Estimated by a model fitted to DFT

We ran ML-predicted r2SCAN on diffusion of interstitial Ti in gallium nitride (P63mc) (wurtzite, 4+ charge state) and found that its migration barrier is 1.76 eV.

We ran estimated HSE06 on Ag on Hf's site next to Zr on Hf's site in monoclinic HfO2 (P21/c) (remark: shallow levels aren't counted) and found that its charge-state transition level (0/+1) referenced to the VBM is 0.46 eV.

We ran surrogate HSE06 on the Cu-Fe pair (Cu_Si–Fe_Si) in α-quartz silica (P3221) (remark: shallow levels aren't counted) and found that its charge-state transition level (−2/−1) under the CBM is 4.58 eV.

When the Nb-H pair (Nb_Si–H_i) in 4H-silicon carbide is calculated with surrogate HSE06, the complex binding energy (positive means attraction) for (Nb_Si–H_i) (q = 0) formed from Nb_Si (q = +1) + H_i (q = -1) is 1.49 eV.